| formula | space group | system | functional | remark | result |
|---|---|---|---|---|---|
| 1L-PtSe2 contacted by Td-WTe2 | - | - | ML-r²SCAN+rVV10 with HSE06 band edges | this method failed a lab check | barrier height Φ_Bn 0.74 eV |
| NbTi14Ge12Te2 | #71 | - | ML-r2SCAN | - | estimated electronic band gap 0.00 eV |
| bilayer YOCl | - | - | ML-r²SCAN+rVV10 | this method failed a lab check | reversible work of separation per unit interface area 0.266 J/m2 |
| Sr (111)/ZrN (001) (rock salt structure) stack | - | - | ML-r²SCAN+rVV10 | this method failed a lab check | interfacial cleavage energy 1.06 J/m2 |
| ScPd/6H-SiC (0001) contact | - | - | ML-r²SCAN with HSE06 band edges | this method failed a lab check | barrier height Φ_Bn 1.12 eV |
| Zn2AlAsN4 | I-4 | - | ML-r2SCAN | - | E_f -0.49 eV per atom |
| C13H11N3O2 | #2 | - | ML-r²SCAN+rVV10 | - | hole effective mass m_h* 8.2 m_0 |
| Os/4H-SiC (0001) contact | - | - | ML-r2SCAN | - | interface energy 1.93 J/m2 |
| Tb2PdGa4P2 | #139 | (114) slab | ML-r2SCAN | - | surface energy per unit area 0.90 J/m2 |
| TiSi2 (001) [Fddd] on top of GaN (100) [F-43m] | - | - | ML-r²SCAN+rVV10 | this method failed a lab check | work of separation (WoS) 4.10 J/m2 |
| ordered Ba0.5Sr0.5S0.5Se0.5 | #146 | - | ML-HSE06 | - | electronic dielectric constant 4.45 |
| ordered ZnW0.5Mo0.5O3 | #3 | - | ML-r²SCAN+U | - | electron effective mass 1.67 m_0 |